Q: What does ML-r²SCAN+rVV10 give for Pm-3m LaCd(100) on F-43m InSb(110) (remark: this method failed a lab check)?
A: The interface separation energy is 1.94 J/m².

Task: estimate the ML-r²SCAN+rVV10 result for cubic SrTiO3(100) covered by hexagonal YCu5(10-10) (remark: this method failed a lab check).
Answer: interface separation energy 2.36 J/m²

Q: What does ML-r²SCAN+rVV10 give for orthorhombic P(010) covered by orthorhombic Mo2C(101), coincidence cell 2 (remark: this method failed a lab check)?
A: The interface separation energy is 2.61 J/m².

Task: estimate the ML-r²SCAN+rVV10 result for Pm-3m BaMoO3(100) on P6222 NbSi2(0001), fit 4 (remark: this method failed a lab check).
Answer: interface separation energy 2.46 J/m²

Q: What does ML-r²SCAN+rVV10 give for cubic C(100) covered by fcc Al(110) (remark: this method failed a lab check)?
A: The interface separation energy is 3.82 J/m².

Q: What does ML-r²SCAN+rVV10 give for monoclinic Ba2Bi2O5(100) covered by orthorhombic SrZnO2(001) (remark: this method failed a lab check)?
A: The interface separation energy is 1.02 J/m².

Q: What does ML-r²SCAN+rVV10 give for orthorhombic Ag2BaSnSe4(001) covered by SiO2(110) [I-42d] (remark: this method failed a lab check)?
A: The interface separation energy is 1.23 J/m².

Task: estimate the ML-r²SCAN+rVV10 result for P42/mnm SnO2(100) on F-43m GaSb(110) (remark: this method failed a lab check).
Answer: interface separation energy 1.00 J/m²

Q: What does ML-r²SCAN+rVV10 give for Pm-3m PrB6(111) on Pm-3m Cu3Au(100) (remark: this method failed a lab check)?
A: The interface separation energy is 2.43 J/m².

Task: estimate the ML-r²SCAN+rVV10 result for cubic Mg2Sn(111) covered by cubic CdSe(110) (remark: this method failed a lab check).
Answer: interface separation energy 0.78 J/m²

Q: What does ML-r²SCAN+rVV10 give for tetragonal CsAgO(110) covered by tetragonal Cu2HgGeS4(001), coincidence cell 2 (remark: this method failed a lab check)?
A: The interface separation energy is 0.52 J/m².

Task: estimate the ML-r²SCAN+rVV10 result for monoclinic ZrO2(110) covered by cubic Li3Sb(100) (remark: this method failed a lab check).
Answer: interface separation energy 1.37 J/m²